Estimates from a network trained on simulations for real and hypothetical materials

formula & space group & theory & longitudinal sound speed [km/s] \\
\hline
Ba$_{2}$Mg$_{7}$Ge & #115 & ML-r²SCAN & 4.12 \\
Al$_{2}$OsCu & #225 & ML-r²SCAN & 5.37 \\
Ir3CuS2 & Immm & ML-r²SCAN & 4.78 \\
Sr$_{4}$AgTi$_{3}$ & #25 & ML-r²SCAN & 3.41 \\
Sr$_{2}$Mg$_{2}$P$_{3}$ & #12 & ML-r²SCAN+rVV10 & 5.85 \\
SrMnSb2Si & I4mm & ML-r²SCAN & 3.95 \\
Sr2Tb2Cd2B4Cl5 & Fmmm & ML-r²SCAN & 3.87 \\
Nb$_{2}$Cu$_{3}$Ge & #189 & ML-r²SCAN & 5.72 \\